Machine-learning estimates for known or invented materials (not calculations).

Y$_{3}$Cu$_{4}$Si$_{2}$ (yttrium copper silicide) (space group P-62m) / ML-DFT-r2SCAN / absorptive part of the interband relative permittivity at 5 eV 7.89
Hf-Rh-Pd compound Hf$_{2}$Rh$_{3}$Pd$_{3}$ (space group Pmmm) / ML-DFT-r2SCAN / absorptive part of the interband relative permittivity at 5 eV 9.8
BaY2In3 (space group P4/mmm) / ML-DFT-r2SCAN / absorptive part of the interband relative permittivity at 5 eV 5.03
Ca$_{2}$Ga$_{4}$LaN$_{19}$Nb$_{9}$ (space group P4/mmm) / ML-DFT-r2SCAN / absorptive part of the interband relative permittivity at 5 eV 7.90